{"formula": "glassy Al₂O₃-Y₂O₃-ZrO₂-SiO₂ (17.7 mol% ZrO₂, 11.5 mol% Y₂O₃ and 5.3 mol% SiO₂, balance Al₂O₃)", "xc": "ML-r2SCAN+rVV10", "remark": "a learned potential made the glass", "Young's modulus [GPa]": 141}
{"formula": "glassy Al₀.₅₉Si₀.₄₁O₀.₈₉N₀.₅₄", "xc": "ML-r2SCAN+rVV10", "remark": "a learned potential made the glass", "Young's modulus [GPa]": 172}
{"formula": "amorphous Zr68Co32", "xc": "ML-r2SCAN meta-GGA", "remark": "a learned potential made the glass; the modulus is about 15% above a fully relaxed glass's", "Young's modulus [GPa]": 75}
{"formula": "glassy Hf₀.₅₄Al₀.₃₆La₀.₁O₁.₁₈N₀.₃₉", "xc": "ML-r2SCAN+rVV10", "remark": "a learned potential made the glass", "Young's modulus [GPa]": 146}
{"formula": "glassy SiO₂-Na₂O-Bi₂O₃-TiO₂ (16.1 mol% Na₂O, 16.1 mol% TiO₂ and 8.1 mol% Bi₂O₃, balance SiO₂)", "xc": "ML-r2SCAN+rVV10", "remark": "a learned potential made the glass", "Young's modulus [GPa]": 56}
{"formula": "glassy Se₆₈Sb₁₅In₁₀S₇", "xc": "ML-r2SCAN+rVV10", "remark": "a learned potential made the glass", "Young's modulus [GPa]": 19.8}
{"formula": "melt-quenched amorphous Nb₆₃Ta₂₀Ga₁₂Mo₅", "xc": "ML-r2SCAN meta-GGA", "remark": "a learned potential made the glass; the modulus is about 15% above a fully relaxed glass's", "Young's modulus [GPa]": 123}
{"formula": "glassy Si₀.₅₄Y₀.₂₈Ca₀.₁₈O₀.₉₈N₀.₄₆", "xc": "ML-r2SCAN+rVV10", "remark": "a learned potential made the glass", "Young's modulus [GPa]": 109}